ML-r²SCAN+rVV10 predicts that aluminium arsenite (C2/c, monoclinic) has an estimated bandgap of 4.18 eV.